Estimates for ideal, clean interfaces

| Compound | Functional | Remark | Work of separation [J/m²] |
|---|---|---|---|
| Ibam Ti6Ge5(011) on I4/mmm TaNi2(110) | ML-r²SCAN+rVV10 | - | 3.59 |
| film of cubic AgBr(100) on cubic BN(100) | ML-r²SCAN+rVV10 | - | 0.65 |
| film of hexagonal NaO(0001) on monoclinic V2O5(001) | ML-r²SCAN+rVV10 | - | 1 |
| film of cubic Na(110) on cubic TaIr3(111) | ML-r²SCAN+rVV10 | - | 1.63 |
| film of hexagonal Ti5Si3(10-10) on orthorhombic HfGe2(001) | ML-r²SCAN+rVV10 | - | 3.71 |
| film of rhombohedral Th3N4(01-15) on rhombohedral NaErS2(0001) | ML-r²SCAN+rVV10 | - | 0.61 |
| Au(111) on Y2Si2O7(111) (thortveitite structure) | ML-r²SCAN+rVV10 | this method failed a lab check: a work of adhesion's change between two substrates | 0.65 |
| film of cubic PdCu3(100) on tetragonal Mo2B(001) | ML-r²SCAN+rVV10 | - | 4.47 |
| I4/mcm Fe2B(001) on R-3m LiPb(11-20) | ML-r²SCAN+rVV10 | - | 2.05 |
| film of hexagonal TaSi2(10-10) on hexagonal YCo5(10-10) | ML-r²SCAN+rVV10 | - | 4.97 |
| film of cubic ScPt3(111) on cubic HfIr3(111) | ML-r²SCAN+rVV10 | - | 5.37 |
| film of tetragonal Pt2Si(101) on tetragonal CdZnTe2(100) [zincblende (110)] | ML-r²SCAN+rVV10 | this method failed a lab check: work of separation | 1 |
| film of cubic HoMg(100) on TaN(10-11) [P-62m] | ML-r²SCAN+rVV10 | - | 3.26 |
| Pt(001) on ZrC(110) (rock salt structure) | ML-r²SCAN+rVV10 | this method has passed no lab check, and failed one on pairs that react | 4.92 |
| film of hexagonal Be(10-10) on orthorhombic PdGe(111) | ML-r²SCAN+rVV10 | - | 2.82 |
| film of hexagonal Ti(0001) on monoclinic Ba2ZnO3(010) | ML-r²SCAN+rVV10 | this method failed a lab check: work of separation | 1.33 |
| NbB(010)/Ta(110) interface | ML-r²SCAN+rVV10 | this method has passed no lab check, and failed one on pairs that react | 4.76 |
| CaMoO4(112)/Hf(0001) interface | ML-r²SCAN+rVV10 | this method failed a lab check: a work of adhesion's change between two substrates | 2.97 |
| film of hexagonal AlB2(10-11) on monoclinic Nb2Se3(10-1) | ML-r²SCAN+rVV10 | - | 0.59 |
| Im-3m Nb(100) on C2/m Zn2V2O7(021) | ML-r²SCAN+rVV10 | this method failed a lab check: work of separation | 3.13 |
| film of tetragonal NbGa3(101) on cubic Li(100) | ML-r²SCAN+rVV10 | - | 2.31 |
| Fm-3m Au(100) on Pnma CsPbBr3(010) | ML-r²SCAN+rVV10 | this method failed a lab check: work of separation | 0.68 |
| Im-3m Cr(110) on Fd-3m Ge(110) | ML-r²SCAN+rVV10 | this method failed a lab check: work of separation | 3.1 |
| film of cubic YPd3(100) on cubic SrSe(100) | ML-r²SCAN+rVV10 | this method failed a lab check: work of separation | 1.27 |